Task: estimate the ML-r2SCAN meta-GGA result for a crystalline BaTc electrode on a-Al2O3, interfacial oxygen 7 nm⁻² (remark: a learned potential made the glass).
Answer: unrelaxed work of adhesion 2.15 J/m^2